Machine-learning estimates, not calculations

formula	method	remark	ideal work of separation [J/m²]
Cs2TeBr6(100) (Fm-3m)/Ba2ZrS4(001) (I4/mmm)	ML-r²SCAN+rVV10	-	0.16
SiTe2(01-11) (P-3m1)/IrO2(100) (P4_2/mnm)	ML-r²SCAN+rVV10	-	1.97
Rh(100) (Fm-3m)/ThTe(110) (Pm-3m)	ML-r²SCAN+rVV10	-	3.97
Si(111) (Fd-3m)/Mg2SiO4(100) (Pnma)	ML-r²SCAN+rVV10	-	1.16
Ni3B(010) (Pnma)/ZrSi(010) (Cmcm)	ML-r²SCAN+rVV10	-	4.79
PdCu3(100) (Pm-3m)/HfO2(001) (P4_2/nmc)	ML-r²SCAN+rVV10	this method failed a lab check: work of separation	1.25
Ag3Sn(100) (Pmmn)/Ta2Si(101) (I4/mcm)	ML-r²SCAN+rVV10	-	2.57
Ti3O(10-11) (P-31c)/LiPb(11-20) (R-3m)	ML-r²SCAN+rVV10	-	2.03
YCo5(10-10) (P6/mmm)/YRh2(100) (Fd-3m)	ML-r²SCAN+rVV10	-	3.73
Pm-3m NdZn(100) on Immm CsS(011)	ML-r²SCAN+rVV10	this method failed a lab check: work of separation	1.25
Hf2Si(101) (I4/mcm)/YN(100) (Fm-3m)	ML-r²SCAN+rVV10	this method failed a lab check: work of separation	1.47
Cmcm ScSi(111) on Pm-3m VIr3(100)	ML-r²SCAN+rVV10	-	4.9
CaPdF6(01-12) (R-3)/HfO2(011) (Pbca)	ML-r²SCAN+rVV10	-	1.03
Pt3Si(10-1) (C2/m)/Sn(100) (I4_1/amd)	ML-r²SCAN+rVV10	-	2.19
film of AgMg(110) on LaScO3(010)	ML-r²SCAN+rVV10	this method failed a lab check: a work of adhesion's change between two substrates	1.55
CaTiO3(001) (Pnma)/Bi2S3(100) (Pnma)	ML-r²SCAN+rVV10	-	0.63